Machine-learning estimates, not calculations

estimated r2SCAN+rVV10 gives H-phase Ti2AlN(0001) grown on α-Tl(10-10) a work of separation per unit area of 2.39 J/m2. estimated r2SCAN+rVV10 gives trigonal SrZn2P2(0001) grown on tetragonal Ba2SnO4(001) a work of separation per unit area of 0.76 J/m2. estimated r2SCAN+rVV10 gives CsCl-type PrMg(100) grown on rhombohedral MgB9N(0001) (remark: this method failed a lab check: work of separation) a work of separation per unit area of 2.45 J/m2. estimated r2SCAN+rVV10 gives P-6m2 NbN(10-10) on Pm-3m PaIr3(100) a work of separation per unit area of 3.21 J/m2. estimated r2SCAN+rVV10 predicts that P63/mmc Co(0001) on Fm-3m ZrB12(100) has a work of separation per unit area of 4.37 J/m2. estimated r2SCAN+rVV10 predicts that Sr(111) on MgO(001) (rock salt structure) (remark: this method failed a lab check: a work of adhesion's change between two substrates) has an interface separation energy of 0.27 J/m2. estimated r2SCAN+rVV10 gives P-4m2 AlInAs2(112) [zincblende (110)] on Fd-3m ZnAl2O4(110) a work of separation per unit area of 1.47 J/m2. estimated r2SCAN+rVV10 gives hexagonal HfB2(0001) grown on orthorhombic YAlO3(001) (remark: this method failed a lab check: work of separation) a work of separation per unit area of 2.42 J/m2.